Neural-network predictions for possibly hypothetical materials (not first-principles results).

Task: estimate the ML-r2SCAN+rVV10 with HSE06 band edges result for the hexagonal Ta$_{5}$N$_{6}$ (10$\bar{1}$0)/cubic GaP (100) contact (remark: this method failed a lab check).
Answer: electron Schottky barrier 1.27 eV